Surrogate-model predictions

We ran ML-predicted r²SCAN+rVV10 on tetragonal TaMoN(001)/orthorhombic Ba2ZnAs2(010) (remark: this method failed a lab check: work of separation) and found that its work of separation W_sep is 0.92 J/m2.

We ran ML-predicted r²SCAN+rVV10 on P4/mmm BaNb4O6(001) on I4/mmm MoSi2(001) and found that its work of separation W_sep is 1.49 J/m2.

When Fm-3m Pb(100) on R-3m LiCoO2(10-14) is calculated with ML-predicted r²SCAN+rVV10 (remark: this method failed a lab check: work of separation), the work of separation W_sep is 0.76 J/m2.

We ran ML-predicted r²SCAN+rVV10 on cubic Nb3Sn(100)/orthorhombic InPO4(112) (remark: this method failed a lab check: work of separation) and found that its work of separation W_sep is 2.13 J/m2.

When cubic YZn(111)/hexagonal Re(0001) is calculated with ML-predicted r²SCAN+rVV10, the work of separation W_sep is 3.32 J/m2.

When α-Pt2Si(112)/cubic RuAl(110) is calculated with ML-predicted r²SCAN+rVV10, the work of separation W_sep is 3.65 J/m2.

When Os(0001) on VN(001) (rock salt structure) is calculated with ML-predicted r²SCAN+rVV10 (remark: this method has passed no lab check, and failed one on pairs that react), the work of separation W_sep is 2.85 J/m2.

When trigonal InSiTe3(0001)/hexagonal Ba4Ta2O9(0001) is calculated with ML-predicted r²SCAN+rVV10, the work of separation W_sep is 0.42 J/m2.

We ran ML-predicted r²SCAN+rVV10 on orthorhombic Rb2PtS2(001)/monoclinic As2Te3(201) and found that its work of separation W_sep is 0.36 J/m2.

When P63/mmc GaS(0001) on R-3m KPrS2(10-14) is calculated with ML-predicted r²SCAN+rVV10, the work of separation W_sep is 0.28 J/m2.

We ran ML-predicted r²SCAN+rVV10 on F-43m CdTe(111)A on Fm-3m ZrO2(111) and found that its work of separation W_sep is 0.39 J/m2.

When cubic NbO(100)/pyrite-type PdSb2(100) is calculated with ML-predicted r²SCAN+rVV10, the work of separation W_sep is 2.12 J/m2.

We ran ML-predicted r²SCAN+rVV10 on P41212 Ti5Si4(001) on Pmn21 Ag3PS4(100) (remark: this method failed a lab check: work of separation) and found that its work of separation W_sep is 2.64 J/m2.

When P6/mmm YB2(10-11) on Pm-3m HfIr3(110) is calculated with ML-predicted r²SCAN+rVV10, the work of separation W_sep is 4.37 J/m2.

We ran ML-predicted r²SCAN+rVV10 on tetragonal Sn(100)/orthorhombic ScAlN2(100) [wurtzite (11-20)] (remark: this method failed a lab check: work of separation) and found that its work of separation W_sep is 1.23 J/m2.

When cubic Mo3Ga(110)/cubic ZrO2(110) is calculated with ML-predicted r²SCAN+rVV10 (remark: this method failed a lab check: work of separation), the work of separation W_sep is 2.26 J/m2.

We ran ML-predicted r²SCAN+rVV10 on tetragonal CoSn2(101)/cubic K2Pt(110) (remark: this method failed a lab check: work of separation) and found that its work of separation W_sep is 1.23 J/m2.

We ran ML-predicted r²SCAN+rVV10 on tetragonal BaTe2(112)/trigonal La2O3(0001) and found that its work of separation W_sep is 0.72 J/m2.

When Pm-3m YbPd(111) on P-3m1 HfTe2(0001) is calculated with ML-predicted r²SCAN+rVV10, the work of separation W_sep is 1.39 J/m2.

We ran ML-predicted r²SCAN+rVV10 on rock-salt MgO(100)/cubic MgS(100) and found that its work of separation W_sep is 0.48 J/m2.

We ran ML-predicted r²SCAN+rVV10 on cubic TiIr3(100)/defect chalcopyrite ZnAl2Se4(100) (remark: this method failed a lab check: work of separation) and found that its work of separation W_sep is 2.34 J/m2.

When orthorhombic SrCaSn(001)/orthorhombic CsPbBr3(010) is calculated with ML-predicted r²SCAN+rVV10, the work of separation W_sep is 1.1 J/m2.

When P-6m2 TaN(10-10) on I-42m Cu2CdGeSe4(001) is calculated with ML-predicted r²SCAN+rVV10 (remark: this method failed a lab check: work of separation), the work of separation W_sep is 0.63 J/m2.

We ran ML-predicted r²SCAN+rVV10 on L12 ScRh3(100)/cubic LuS(100) and found that its work of separation W_sep is 3.45 J/m2.

We ran ML-predicted r²SCAN+rVV10 on orthorhombic Nb3B4(001)/monoclinic CuAl(10-1) and found that its work of separation W_sep is 3.75 J/m2.

We ran ML-predicted r²SCAN+rVV10 on orthorhombic Cu2GeTe3(101)/monoclinic TaSe3(001) and found that its work of separation W_sep is 0.52 J/m2.

We ran ML-predicted r²SCAN+rVV10 on Pm-3m LiTl(100) on Pca21 CoAsS(010) (remark: this method failed a lab check: work of separation) and found that its work of separation W_sep is 1.43 J/m2.

When P21/m HfSe3(101) on Pna21 CdP2(100) is calculated with ML-predicted r²SCAN+rVV10, the work of separation W_sep is 0.42 J/m2.

When CsCl-type LiTl(100)/cubic Y2Ti2O7(100) is calculated with ML-predicted r²SCAN+rVV10 (remark: this method failed a lab check: work of separation), the work of separation W_sep is 1.38 J/m2.

When tetragonal YB4(100)/monoclinic CoGe(001) is calculated with ML-predicted r²SCAN+rVV10, the work of separation W_sep is 2.93 J/m2.

We ran ML-predicted r²SCAN+rVV10 on P63/mmc Mg(0001) on Fm-3m Ca(110) and found that its work of separation W_sep is 1.08 J/m2.

When trigonal Co2AlSi2(01-11)/tetragonal Pt3Ge(101) is calculated with ML-predicted r²SCAN+rVV10, the work of separation W_sep is 3.31 J/m2.